Calculated results with some random noise added

compound, symmetry, system, method, remark, result
"hafnon, HfSiO4", -, oxygen vacancy beside substitutional nitrogen on the oxygen sublattice, approximate HSE06, -, binding energy (positive if they attract) (N_O(-1) + v_O(+2) → N_O–v_O(+1)) 1.08 eV
β-Ga2O3, -, complex of carbon in place of one oxygen atom and iron in place of one gallium atom, approximate HSE06, the host may rearrange around C_O–Fe_Ga(+5); C_O–Fe_Ga(+5) may not be converged, complex binding energy for total charge +5 1.67 eV
"Hf0.5Zr0.5O2 in hafnia's polar orthorhombic form, with Hf and Zr in alternate (001) planes", -, Al substituting for Hf next to substitutional W on the Hf site, approximate HSE06, -, binding energy (Fermi level at mid-gap) 1 eV
wurtzite AlN, P63mc, complex of the V_N defect and an empty Al lattice site at nearest-neighbour separation, approximate HSE06, v_Al can rearrange into a lower defect, association energy for v_Al(+1) + v_N(+2) → v_Al–v_N(+3) 2.27 eV
bixbyite In2O3, -, nearest-neighbour pair of Ga substituting for In and substitutional Ga on the In site, approximate HSE06, -, "energy lowering upon pairing, Ga_In(0) + Ga_In(0) → Ga_In–Ga_In(0) -0.1 eV"
orthorhombic Si2N2O, -, nearest-neighbour pair of Al at a site normally held by Si and the Al-on-Si substitution, approximate HSE06, -, neutral binding energy 0.51 eV
zinc-blende GaAs, -, B-on-Ga substitution directly beside Sn on the Ga sublattice, approximate HSE06, -, binding energy associated with B_Ga(0) + Sn_Ga(+1) → B_Ga–Sn_Ga(+1) -0.06 eV
zinc-blende SiGe, F-43m, "complex of a C_Si substitution and a F interstitial, an ordered alloy", approximate HSE06, C_Si–F_i(+1) can rearrange into a lower defect; C_Si(0) can rearrange into a lower defect; F_i(+1) can rearrange into a lower defect; F_i can rearrange into a lower defect, binding energy of the complex formed via C_Si(0) + F_i(+1) → C_Si–F_i(+1) 0.21 eV
α-quartz SiO2, -, B on Si's site next to interstitial K, approximate HSE06, -, binding energy (positive if they attract) (Fermi level at mid-gap) 1.38 eV
zinc-blende GaP, -, N_P-S_P complex, approximate HSE06, -, binding energy for E_F pinned at the valence band's top 0.05 eV
monoclinic ZrO2, -, complex of the Ca-on-Zr substitution and Sr at a site normally held by Zr at nearest-neighbour separation, approximate HSE06, -, binding energy at E_F = mid-gap -0.13 eV
monoclinic HfO2, P21/c, 1NN complex of a vacant O site with La at a site normally held by Hf, approximate HSE06, -, energy gain upon La_Hf(0) + v_O(+2) → La_Hf–v_O(+2) 0.41 eV
diamond-cubic Ge, Fd-3m, one O atom in an interstitial position immediately neighbouring substitutional N on the Ge site, approximate HSE06, -, binding energy (positive if they attract) (Fermi level at the valence band's top) 1.06 eV
wurtzite GaN, -, Ca on Ga's site next to Ca on Ga's site, approximate HSE06, -, E_B (neutral) -0.01 eV
4H-SiC, P63mc, S_C substitution next to substitutional silicon on the carbon sublattice, approximate HSE06, -, binding energy for E_F pinned at the valence band's top -0.35 eV
silicon, -, 1NN complex of Ge on the Si sublattice with S occupying one Si site, approximate HSE06, -, pair binding energy (Ge_Si(0) + S_Si(+2) → Ge_Si–S_Si(+2)) -0.22 eV